Surrogate-model predictions

crystal; symmetry; system; theory; result
α-quartz SiO2; -; Re on Si's site next to Zr on Si's site; ML-HSE06; energy gain upon Re_Si(+2) + Zr_Si(0) → Re_Si–Zr_Si(+2) 0.29 eV
monoclinic HfO2; -; F on O's site next to Ni on Hf's site; ML-predicted HSE06; binding energy (attraction positive) for F_O(+1) + Ni_Hf(-1) → F_O–Ni_Hf(0) 0.64 eV
2H-AlN; -; Cl_N-Hf_Al pair; ML-HSE06; binding energy of the +3 complex -1.23 eV
4H-SiC; -; Pt at a site normally held by C and the Si interstitial side by side; ML-HSE06; binding energy in the neutral charge state 2.98 eV
HfZrO4; Pc; Y_Zr-Be_i complex, an ordered alloy; ML-HSE06; binding energy (attraction positive) for Y_Zr(-1) + Be_i(-2) → Y_Zr–Be_i(-3) 0 eV
wurtzite GaN; -; As substituting for N paired with Re substituting for Ga; surrogate HSE06; binding energy for As_N(0) + Re_Ga(+2) → As_N–Re_Ga(+2) 0.53 eV
β-Ga2O3; -; Sr at a site normally held by Ga directly beside Si on the Ga sublattice; ML-HSE06; fixed-charge binding energy (q = +1) 0.36 eV
β-Si3N4; P63/m; Sb_Si substitution beside substitutional phosphorus on the silicon sublattice; ML-HSE06; equilibrium binding energy at mid-gap -0.14 eV
α-Al2O3; -; nearest-neighbor pair of an extra, interstitial O atom and a Nb atom occupying an Al site; ML-estimated HSE06; binding energy with the Fermi level at mid-gap 2.54 eV
bixbyite In2O3; -; Ag_In-Ni_In pair; surrogate HSE06; defect-pair binding energy for Ag_In(-1) + Ni_In(-1) → Ag_In–Ni_In(-2) 0.17 eV
crystalline InGaZnO4, with Ga and Zn ordered in rows; -; one Al atom in place of a host Ga atom in the first coordination shell of a single Al atom replacing In; ML-estimated HSE06; binding energy of the complex formed via Al_Ga(0) + Al_In(0) → Al_Ga–Al_In(0) 0 eV
zinc-blende GaAs; -; Ag_Ga-Li_i pair; ML-estimated HSE06; binding energy of the neutral pair 1.65 eV